Machine-learning estimates, not calculations

monoclinic HfO2 (P21/c), Al on Hf's site next to Li on Hf's site
functional: ML-HSE06
remark: shallow levels aren't counted
Ec − ε(2-/4-): 3.43 eV

4H-SiC (P63mc), silicon-magnesium pair (Si(C)–Mg(Si))
functional: surrogate HSE06
pairing energy (isolated defects minus complex) for (Mg(Si)-Si(C))^•• from Mg(Si)^• + Si(C)^•: 2.65 eV